## Mg3 N8 Ti5 (R-3m, No. 166)
ML-r2SCAN results
bulk resistivity at room temperature: 37.4 uOhm cm

## Ga2 Pd5 Y1 (P-6m2, No. 187)
ML-r2SCAN results
bulk resistivity at room temperature: 17.4 uOhm cm

## CuMg3 (Pm-3m)
ML-r2SCAN results
bulk resistivity at room temperature: 4.63 uOhm cm

## Dy3 In2 Sn3 (P-62m, No. 189)
ML-r2SCAN results
bulk resistivity at room temperature: 30.8 uOhm cm

## Sc3ZrN4 (P2/c)
ML-r2SCAN results
bulk resistivity at room temperature: 12.3 uOhm cm

## Co2 Nb1 Y2 (C2/m, No. 12)
ML-r2SCAN results
bulk resistivity at room temperature: 91 uOhm cm

## Co3 Ni1 Y4 (Cc, No. 9)
ML-r2SCAN results
bulk resistivity at room temperature: 103 uOhm cm

## B4 Cr5 (Cmcm, No. 63)
ML-r2SCAN results
bulk resistivity at room temperature: 42.8 uOhm cm

## Tb3 Zn11 (Immm, No. 71)
ML-r2SCAN results
bulk resistivity at room temperature: 35.8 uOhm cm

## NbMnRh6 (P4/mmm)
ML-r2SCAN results
bulk resistivity at room temperature: 18.5 uOhm cm

## Co1 Ga5 Hf1 Ir2 (P3m1, No. 156)
ML-r2SCAN results
bulk resistivity at room temperature: 36.0 uOhm cm

## Ag1 Ga4 Pt3 Y2 (P-4m2, No. 115)
ML-PBEsol + SOC results
bulk resistivity at room temperature: 35.2 uOhm cm